Estimates for ideal, clean interfaces

trinickel silicide (110) [Pm-3m]/tantalum trisulfide (10-2) [P21/m] by ML-predicted r²SCAN+rVV10 => work of separation 2.21 J/m²
nickel(II) sulfide (11-20) [R3m]/platinum(100) [Fm-3m] by ML-predicted r²SCAN+rVV10 => work of separation 2.55 J/m²
barium hexafluorosilicate (11-20) [R-3m]/Ba2NF(0001) [R-3m] by ML-predicted r²SCAN+rVV10 => work of separation 0.73 J/m²
indium(110) [I4/mmm]/silicon ditelluride (0001) [P-3m1] by ML-predicted r²SCAN+rVV10 => work of separation 0.67 J/m²
P4/mmm FePt(101) on R3m Sb2TeSe2(0001) by ML-predicted r²SCAN+rVV10 (remark: this method failed a lab check: work of separation) => work of separation 1.09 J/m²
Pm-3m TbHg(100) on P-3m1 Ta2C(0001) by ML-predicted r²SCAN+rVV10 => work of separation 3.27 J/m²
Zr5Te6(10-10) [P-3m1]/MnIr(110) [P4/mmm] by ML-predicted r²SCAN+rVV10 => work of separation 2.59 J/m²
zirconium ditelluride (0001) [P-3m1]/YGe(111) [Cmcm] by ML-predicted r²SCAN+rVV10 => work of separation 0.79 J/m²